Surrogate-model predictions

wurtzite gallium(III) nitride, Y incorporated on the Ga sublattice paired with Fe incorporated on the Ga sublattice | ML-hybrid DFT (HSE06) (remark: shallow levels aren't counted) | (+1/0) charge transition level above the VBM: 0.06 eV
cubic yttrium(III) oxide in Ia$\bar{3}$, Zr incorporated on the Y sublattice paired with C incorporated on the O sublattice | estimated hybrid DFT (HSE06) (remark: shallow levels aren't counted) | (+5/+3) charge transition level above the VBM: 2.38 eV
4H-carborundum, K interstitial defect paired with Cl incorporated on the Si sublattice | estimated hybrid DFT (HSE06) (remark: shallow levels aren't counted) | (0/-1) charge transition level above the VBM: 2.49 eV
cubic indium(III) phosphide in F$\bar{4}$3m, H interstitial defect paired with Re incorporated on the In sublattice | ML-hybrid DFT (HSE06) (remark: shallow levels aren't counted) | (+1/0) charge transition level above the VBM: 1.32 eV
rutile stannic oxide, La incorporated on the Sn sublattice paired with B incorporated on the Sn sublattice | ML-hybrid DFT (HSE06) (remark: shallow levels aren't counted) | (+1/0) charge transition level above the VBM: 0.57 eV
MgO in Fm-3m, S on O's site next to interstitial Cl | surrogate hybrid DFT (HSE06) (remark: shallow levels aren't counted) | (+3/+2) charge transition level above the VBM: 0.37 eV
theta-Al2O3 in C2/m, Mg on Al's site next to interstitial Co | ML-estimated hybrid DFT (HSE06) (remark: shallow levels aren't counted) | (+1/0) charge transition level above the VBM: 3.02 eV
rhombohedral perovskite lanthanum aluminum oxide, Sc incorporated on the Al sublattice paired with Ca incorporated on the Al sublattice | ML-estimated hybrid DFT (HSE06) (remark: shallow levels aren't counted) | (+2/+1) charge transition level above the VBM: 0.19 eV
zircon (ZrSiO$_{4}$), N incorporated on the O sublattice paired with Be incorporated on the Si sublattice | surrogate hybrid DFT (HSE06) (remark: shallow levels aren't counted) | (-2/-3) charge transition level above the VBM: 4.07 eV
alpha-quartz silicon dioxide, vanadium interstitial defect paired with Mg incorporated on the Si sublattice | ML-estimated hybrid DFT (HSE06) (remark: shallow levels aren't counted) | (+2/+1) charge transition level above the VBM: 0.7 eV
o-hafnium dioxide in Pca2$_{1}$, N interstitial defect paired with F incorporated on the O sublattice | ML-predicted hybrid DFT (HSE06) (remark: shallow levels aren't counted) | (+3/+2) charge transition level above the VBM: 1.75 eV
InGaZnO4 in P2/m, B on Ga's site next to B on Zn's site, an ordered alloy | ML-hybrid DFT (HSE06) (remark: shallow levels aren't counted) | (+2/+1) charge transition level above the VBM: 0.14 eV
β-Ga2O3 in C2/m, Mo on Ga's site next to interstitial O | ML-predicted hybrid DFT (HSE06) (remark: shallow levels aren't counted) | (+2/+1) charge transition level above the VBM: 1.36 eV
C in Fd-3m, N on C's site next to interstitial F | estimated hybrid DFT (HSE06) (remark: shallow levels aren't counted) | (-1/-2) charge transition level above the VBM: 5.21 eV
hexagonal lanthanum(III) oxide in P$\bar{3}$m1, interstitial O paired with B incorporated on the La sublattice | estimated hybrid DFT (HSE06) (remark: shallow levels aren't counted) | (+1/0) charge transition level above the VBM: 1.21 eV
diamond cubic Si in Fd-3m, Pd on Si's site next to interstitial Mn | ML-hybrid DFT (HSE06) (remark: shallow levels aren't counted) | (+2/+1) charge transition level above the VBM: 0.04 eV
β-trisilicon tetranitride, interstitial Si paired with Ga incorporated on the N sublattice | ML-estimated hybrid DFT (HSE06) (remark: shallow levels aren't counted) | (+1/0) charge transition level above the VBM: 2.96 eV
zincblende Si$_{0.5}$Ge$_{0.5}$, S incorporated on the Ge sublattice paired with Ga incorporated on the Si sublattice, an ordered alloy | estimated hybrid DFT (HSE06) (remark: shallow levels aren't counted) | (+1/0) charge transition level above the VBM: 0.98 eV
zinc-blende GaAs in F-43m, As on Ga's site next to Sb on Ga's site | surrogate hybrid DFT (HSE06) (remark: shallow levels aren't counted) | (+1/0) charge transition level above the VBM: 1.33 eV
cubic indium sesquioxide, interstitial O paired with Lu incorporated on the In sublattice | ML-predicted hybrid DFT (HSE06) (remark: shallow levels aren't counted) | (+2/+1) charge transition level above the VBM: 0.65 eV
HfZrO4 in Pc, N on O's site next to interstitial K, an ordered alloy | ML-estimated hybrid DFT (HSE06) (remark: shallow levels aren't counted) | (+6/+4) charge transition level above the VBM: 1.06 eV
w-aluminium nitride, P incorporated on the Al sublattice paired with Ga incorporated on the Al sublattice | surrogate hybrid DFT (HSE06) (remark: shallow levels aren't counted) | (+2/0) charge transition level above the VBM: 3.88 eV
bixbyite scandium(III) oxide, O-site vacancy paired with Hf incorporated on the Sc sublattice | ML-estimated hybrid DFT (HSE06) (remark: shallow levels aren't counted) | (-1/-2) charge transition level above the VBM: 5.61 eV
2H-molybdenum(IV) sulfide in P6$_{3}$/mmc, vanadium interstitial defect paired with a Cr interstitial defect | ML-hybrid DFT (HSE06) (remark: shallow levels aren't counted) | (+1/0) charge transition level above the VBM: 1.3 eV
zincblende zinc(II) sulfide in F$\bar{4}$3m, N interstitial defect paired with Ca incorporated on the Zn sublattice | estimated hybrid DFT (HSE06) (remark: shallow levels aren't counted) | (+1/0) charge transition level above the VBM: 0.86 eV
zincblende gallium(III) phosphide, F interstitial defect paired with a P-site vacancy | ML-estimated hybrid DFT (HSE06) (remark: shallow levels aren't counted) | (0/-2) charge transition level above the VBM: 1.64 eV
zircon-type hafnium orthosilicate, Si-site vacancy paired with Sc incorporated on the Si sublattice | surrogate hybrid DFT (HSE06) (remark: shallow levels aren't counted) | (+1/0) charge transition level above the VBM: 0.82 eV
cubic boron nitride in F$\bar{4}$3m, Sn incorporated on the B sublattice paired with F incorporated on the N sublattice | ML-estimated hybrid DFT (HSE06) (remark: shallow levels aren't counted) | (+2/+1) charge transition level above the VBM: 1.91 eV
anatase (titania), Co interstitial defect paired with Sc incorporated on the Ti sublattice | ML-predicted hybrid DFT (HSE06) (remark: shallow levels aren't counted) | (+2/+1) charge transition level above the VBM: 1.54 eV